crystal & symmetry & theory & sound velocity v$_{T}$ (shear mode) [km/s] \\
\hline
Zn2V4O9 & P-1 & ML-r²SCAN+U & 3.86 \\
hexagonal La$_{6}$NiBi$_{2}$ & P$\bar{6}$2m & ML-r²SCAN+rVV10 & 1.70 \\
Tm6TiCo2Ir3 & R-3m & ML-r2SCAN meta-GGA & 1.98 \\
Rh2CoSn & I4/mmm & ML-r2SCAN meta-GGA & 2.72 \\